At the ML-DFT-r2SCAN level, CaF12Sn3 (20-1) (space group No. 12) shows an ionization potential of 7.72 eV.

At the ML-DFT-r2SCAN level, Ga24O48Si5Sn (201) (space group No. 10) shows an ionization potential of 7.76 eV.

According to ML-r2SCAN+rVV10, BaSSeSn (001) (space group No. 11) has an ionization potential of 4.45 eV.

According to ML-r2SCAN+rVV10, HNOTi (001) (space group No. 11) has an ionization potential of 4.80 eV.

According to ML-r2SCAN+rVV10, Cu2I6Tc (111) (space group No. 14) has an ionization potential of 5.73 eV.

At the ML-DFT-r2SCAN level, the (0001) surface of LiAlC (space group R-3m) shows an ionization potential of 2.38 eV.

According to ML-DFT-r2SCAN, AuGa5S4Se4 (100) (space group No. 5) has an ionization potential of 5.80 eV.

At the ML-r2SCAN+rVV10 level, Ge3O12Sc4 (001) (space group No. 2) shows an ionization potential of 7.32 eV.

According to ML-DFT-r2SCAN, the (110) surface of MgCu2Si6SnSe4S2 (space group P-1) has an ionization potential of 5.03 eV.

At the ML-DFT-r2SCAN level, the (110) surface of Sc2TaNbO8 (space group Cm) shows an ionization potential of 7.47 eV.

At the ML-DFT-r2SCAN level, BaBi2O4 (001) (space group No. 62) shows an ionization potential of 4.70 eV.

At the ML-r2SCAN+rVV10 level, Al2S12Si4Sr (110) (space group No. 124) shows an ionization potential of 5.22 eV.

According to ML-DFT-r2SCAN, AmLiMo2O8 (11-20) (space group No. 156) has an ionization potential of 6.05 eV.

According to ML-DFT-r2SCAN, the (111) surface of Ca2La4Zr2Ga2Se12S3 (space group P-1) has an ionization potential of 5.61 eV.

According to ML-r2SCAN+rVV10, Cs2HgSe4Sn (211) (space group No. 121) has an ionization potential of 4.77 eV.

According to ML-DFT-r2SCAN, Ce3S10Th2 (100) (space group No. 14) has an ionization potential of 6.04 eV.

At the ML-DFT-r2SCAN level, S3Y2 (001) (space group No. 122) shows an ionization potential of 5.95 eV.

According to ML-r2SCAN+rVV10, ordered Zn0.25Mg0.75Se (210) (space group No. 31) has an ionization potential of 6.39 eV.

At the ML-r2SCAN+D4 level, the (100) surface of Bi2OSe2 (space group C2/m) shows an ionization potential of 5.36 eV.

According to ML-r2SCAN+rVV10, Li4Rb2S8SbV (101) (space group No. 111) has an ionization potential of 4.99 eV.

According to ML-r2SCAN+rVV10, ordered Ga0.5Al0.5Sn0.5Si0.5As (11-20) (space group No. 186) has an ionization potential of 5.05 eV.

At the ML-r2SCAN+rVV10 level, Hg2Se8Ti3 (010) (space group No. 7) shows an ionization potential of 5.72 eV.

At the ML-r2SCAN+rVV10 level, ordered Hg0.375Zn0.625Br2 (001) (space group No. 10) shows an ionization potential of 7.15 eV.

At the ML-DFT-r2SCAN level, the (100) surface of Ca2OBr2 (space group P21/c) shows an ionization potential of 6.40 eV.